Estimates for ideal, clean interfaces

| Compound | Method | Remark | Result |
|---|---|---|---|
| cubic DyH2(110) on top of tetragonal Ba3SiO5(112) | ML-r²SCAN+rVV10 | this method failed a lab check: work of separation | work of separation (WoS) 0.9 J/m^2 |
| Ca(001)/TiAl-terminated Ti3AlC(111) | ML-r²SCAN+rVV10 | this method has passed no lab check, and failed one on pairs that react | interfacial cleavage energy 1.8 J/m^2 |
| tetragonal ZrO2(101) on top of GaSe(0001) [P-6m2] | ML-r²SCAN+rVV10 | - | work of separation (WoS) 0.5 J/m^2 |
| hexagonal TiB2(10-12) on top of tetragonal Ni3P(110) | ML-r²SCAN+rVV10 | - | work of separation (WoS) 3.5 J/m^2 |
| cubic TbN(100) on top of orthorhombic ZrO2(100) | ML-r²SCAN+rVV10 | - | work of separation (WoS) 2 J/m^2 |
| P-6m2 WC(10-10) on P4/mbm Ta3B2(100) | ML-r²SCAN+rVV10 | - | work of separation (WoS) 5.3 J/m^2 |
| cubic HfMo2(100) on top of cubic Ta(100) | ML-r²SCAN+rVV10 | - | work of separation (WoS) 5.2 J/m^2 |
| Fm-3m ZrN(100) on P21 HfZrO4(001) [ferroelectric hafnia (100)] | ML-r²SCAN+rVV10 | this method failed a lab check: work of separation | work of separation (WoS) 2.2 J/m^2 |
| cubic Li(111) on top of tetragonal TiAl(101) | ML-r²SCAN+rVV10 | - | work of separation (WoS) 1.8 J/m^2 |
| cubic K2PdCl6(111) on top of rhombohedral InSe(0001) | ML-r²SCAN+rVV10 | - | work of separation (WoS) 0.2 J/m^2 |
| Ir(001)/V-terminated V3Si(001) | ML-r²SCAN+rVV10 | this method has passed no lab check, and failed one on pairs that react | interfacial cleavage energy 5.9 J/m^2 |
| cubic Th(111) on top of cubic Cs2GeF6(110) | ML-r²SCAN+rVV10 | this method failed a lab check: work of separation | work of separation (WoS) 0.6 J/m^2 |
| AgMg(110)/graphite-structured C(0001) | ML-r²SCAN+rVV10 | this method failed its lab check | interfacial cleavage energy 0.4 J/m^2 |
| tetragonal IrO2(101) on top of cubic PrHg(111) | ML-r²SCAN+rVV10 | - | work of separation (WoS) 4.1 J/m^2 |
| rhombohedral Ba2BiSbO6(01-12) on top of cubic KF(100) | ML-r²SCAN+rVV10 | - | work of separation (WoS) 0.5 J/m^2 |
| cubic MgPd(100) on top of hexagonal Nb4AlC3(0001) | ML-r²SCAN+rVV10 | - | work of separation (WoS) 3.8 J/m^2 |
| tetragonal Sn(110) on top of tetragonal BaAu2O4(110) | ML-r²SCAN+rVV10 | this method failed a lab check: work of separation | work of separation (WoS) 2.1 J/m^2 |
| Ce(001)/rock salt-structured TaN(110) | ML-r²SCAN+rVV10 | this method has passed no lab check, and failed one on pairs that react | interfacial cleavage energy 3.8 J/m^2 |
| rhombohedral PdCoO2(0001) on top of cubic GaP(111)A | ML-r²SCAN+rVV10 | this method failed a lab check: work of separation | work of separation (WoS) 3.3 J/m^2 |
| cubic YbPd(111) on top of hexagonal MoS2(0001) | ML-r²SCAN+rVV10 | this method failed a lab check: work of separation | work of separation (WoS) 1.2 J/m^2 |
| cubic Ir(111) on top of tetragonal BaZrN2(001) | ML-r²SCAN+rVV10 | this method failed a lab check: work of separation | work of separation (WoS) 1.7 J/m^2 |
| Fm-3m Co(110) on Pn-3m Cu2O(111) | ML-r²SCAN+rVV10 | this method failed a lab check: work of separation | work of separation (WoS) 2.5 J/m^2 |
| tetragonal PdHg(101) on top of orthorhombic OsP2(001) | ML-r²SCAN+rVV10 | this method failed a lab check: work of separation | work of separation (WoS) 2.4 J/m^2 |
| orthorhombic CuSe2(010) on top of orthorhombic Sr3SiO(100) | ML-r²SCAN+rVV10 | this method failed a lab check: work of separation | work of separation (WoS) 2.2 J/m^2 |